Machine-learning estimates for possibly hypothetical materials (not calculations)

amorphous Sn44Sb12Ge12Te32 / ML-r2SCAN+rVV10 (remark: a learned potential made the glass) / density: 5.9 g/cm³
ML BiOI contacted by Pd(110) / ML-r2SCAN+rVV10 / unrelaxed work of separation: 1.1 J/m²
orthorhombic Cd3W5Er8 (Pmm2, orthorhombic) / ML-r2SCAN / shear modulus: 38 GPa
TaAl/a-Al2O3 / ML-r2SCAN (remark: a learned potential made the glass; this method failed a lab check) / effective work function: 3.8 eV
orthorhombic K2Lu2CuP10PdO31 (Pmma, orthorhombic), at 300 K / ML-r2SCAN / isotopically pure lattice thermal conductivity: 1.1 W/(m K)
monolayer SnSe2 on Pb(111) / ML-r2SCAN+rVV10 with HSE06 band edges (remark: this method failed a lab check) / electron barrier: 0.0 eV
orthorhombic BAlN2 (Pmc2_1, orthorhombic), C-for-N substitution (CN) / ML-HSE06 (remark: further charges may be stable) / transition level above valence band (0/-1): 1.5 eV
hexagonal AlHf2N (P6_3/mmc, hexagonal), neutral Al-site vacancy (VAl), Al-rich / ML-r2SCAN / defect formation energy: 3.3 eV
junction between SrSnO3 and LaLu0.5Sc0.5O3 on GdScO3(001) / an ML model of a dielectric-dependent hybrid with spin–orbit coupling (remark: this method failed a lab check) / electron barrier from the first layer into the second: 2.9 eV
rhombohedral MgTi4As6O24 (R-3, rhombohedral), at 300 K / ML-r2SCAN / isotopically pure lattice thermal conductivity: 2.2 W/(m K)
crystalline Ti3Tl/a-HfO2, with 4.5 interfacial O atoms per nm² / ML-r2SCAN (remark: a learned potential made the glass; this method failed a lab check) / effective work function: 3.7 eV
tetragonal AuI(001)/B1 MgO(100) heterojunction, lattice match 2 / ML-r2SCAN+rVV10 with HSE06 band edges / valence offset (film less substrate): 1.2 eV